Estimated by a model fitted to DFT

Crystal	Space group	System	Theory	Result
4H-SiC	-	substitutional As on the C sublattice paired with W on the Si site	estimated HSE06	binding energy for As_C(+1) + W_Si(-1) + e⁻ → As_C–W_Si(-1) 1.25 eV
α-Al2O3	-	one Cl atom in place of a host O atom and the Ni-on-Al substitution on neighbouring sites	estimated HSE06	energy lowering upon pairing, Cl_O(+1) + Ni_Al(-1) → Cl_O–Ni_Al(0) 1.17 eV
wurtzite GaN	-	first-neighbour pair formed by Ag on the Ga sublattice and a single Ga vacancy	surrogate HSE06	fixed-charge binding energy for Ag_Ga(-1) + v_Ga(-1) → Ag_Ga–v_Ga(-2) 0.56 eV
HfO2	Pca21	Cu_Hf-W_Hf complex	estimated HSE06	energy released by the reaction Cu_Hf(-2) + W_Hf(+2) → Cu_Hf–W_Hf(0) 1.15 eV
wurtzite ZnO	P63mc	Ga-on-Zn substitution as a nearest neighbour of one Mg atom in place of a host Zn atom	ML-HSE06	binding energy (positive if they attract) (Ga_Zn(+1) + Mg_Zn(0) → Ga_Zn–Mg_Zn(+1)) -0.02 eV
rock-salt MgO	-	vacant O site next to a vacancy left by a missing O atom	surrogate HSE06	binding energy of the neutral pair 0.1 eV
Hf0.5Zr0.5O2 in hafnia's polar orthorhombic form, with Hf and Zr in alternate (001) planes	-	vacant Hf site next to an extra, interstitial O atom	estimated HSE06	binding energy (positive if they attract) (between neutral defects) 2.2 eV
diamond cubic Si	Fd-3m	complex of substitutional Te and vanadium in an interstitial position	ML-DFT-HSE06	association energy (positive = bound) for (Te<sub>Si</sub>–vanadium<sub>i</sub>)<sup>+2</sup> formed from Te<sub>Si</sub><sup>+1</sup> + vanadium<sub>i</sub><sup>+1</sup> 0.34 eV
rutile TiO2	-	substitutional Si on the Ti site with substitutional Zr on the Ti site as its nearest neighbour	ML-estimated HSE06	binding energy of the neutral pair -0.03 eV
β-Si3N4	-	one Zn atom in place of a host Si atom and Sc on the Si sublattice on neighbouring sites	ML-HSE06	binding energy (positive if they attract) (Sc_Si(-1) + Zn_Si(-2) → Sc_Si–Zn_Si(-3)) -1.22 eV
InGaZnO4	P2/m	1NN complex of the Na_In substitutional defect with the Al_Zn substitutional defect, an ordered alloy	ML-estimated HSE06	complex binding energy with E_F at mid-gap 0.74 eV
monoclinic ZrO2	-	1NN complex of Ag substituting for Zr with one Be atom in place of a host Zr atom	ML-estimated HSE06	energy released by the reaction Ag_Zr(-1) + Be_Zr(-2) → Ag_Zr–Be_Zr(-3) 0.75 eV
rutile GeO2	-	Cl on the O sublattice and substitutional C on the O site side by side	ML-HSE06	energy released by the reaction C_O(-1) + Cl_O(+1) → C_O–Cl_O(0) 0.75 eV
C	Fd-3m	Co on C's site next to interstitial C	ML-estimated HSE06	binding energy evaluated at the conduction band's bottom 3.23 eV
α-quartz SiO2	P3221	complex of P in place of one Si atom and a Li_i interstitial	ML-HSE06	binding energy of the pair in charge state -2 0.44 eV
2H-AlN	-	substitutional B on the Al sublattice next to C substituting for Al	ML-HSE06	binding energy for E_F pinned at the conduction band's bottom 0.84 eV
zinc-blende GaSb	F-43m	Sn on the Ga site beside Si at a Ga site	estimated HSE06	binding energy of the pair in charge state +2 -0.21 eV
tetragonal SrTiO3	-	nearest-neighbor pair of substitutional Lu on the Sr sublattice and Ca in place of one Sr atom	estimated HSE06	binding energy (Fermi level at the conduction band's bottom) -0.17 eV
beta-Ga2O3	C2/m	substitutional In on the Ga site directly beside Ni at an interstitial site	surrogate HSE06	pair binding energy (In_Ga(0) + Ni_i(+2) → In_Ga–Ni_i(+2)) -0.04 eV
Si2N2O	Cmc21	F_i-Mn_i complex	surrogate HSE06	binding energy, neutral complex from neutral partners 4.59 eV
h-BN	P63/mmc	O substituting for N immediately neighbouring K at an interstitial site	surrogate HSE06	binding energy of the +2 complex -1.56 eV